A fitted model's guesses.

Crystal  Space group  Theory  Estimated band gap [eV]
MgYRh  P4/nmm  ML-r2SCAN  0.00